Approximate values from a learned model for materials that may not exist:

Ag2MgSnSe4 [Pc], neutral Se vacancy, Se-rich | ML-r2SCAN+rVV10 | defect formation energy: 1.84 eV
Y3Co13B2 [P6/mmm], neutral B vacancy, B-rich | ML-DFT (r2SCAN) | defect formation energy: 1.45 eV
Y4CrOS6 [Pmn21], neutral O vacancy, O-rich | ML-r2SCAN+U | defect formation energy: 6.18 eV
InNiSi4 [P4/mmm], neutral In vacancy, In-rich | ML-DFT (r2SCAN) | defect formation energy: 0.29 eV
Y2P4O13 [C2/c], neutral O vacancy, O-rich | ML-DFT (r2SCAN) | defect formation energy: 4.16 eV
NbMnP [Pnma], neutral Nb vacancy, Nb-rich | ML-DFT (r2SCAN) | defect formation energy: 1.97 eV
Tm2GaSiSe4 [P-3m1], neutral Se vacancy, Se-rich | ML-DFT (r2SCAN) | defect formation energy: 3.60 eV
Be2InPO6 [I41/amd], neutral P vacancy, P-rich | ML-DFT (r2SCAN) | defect formation energy: 13.46 eV
ZrSb2 [P21/m], neutral Zr vacancy, Zr-rich | ML-r2SCAN+rVV10 | defect formation energy: 3.22 eV
ZnB16N16 [P3m1], neutral N vacancy, N-rich | ML-DFT (r2SCAN) | defect formation energy: 5.42 eV
Y2SiSe [Cmcm], neutral Si vacancy, Si-rich | ML-r2SCAN+rVV10 | defect formation energy: 2.69 eV
NdPtOsSi2 [I-4m2], neutral Nd vacancy, Nd-rich | ML-DFT (r2SCAN) | defect formation energy: 4.66 eV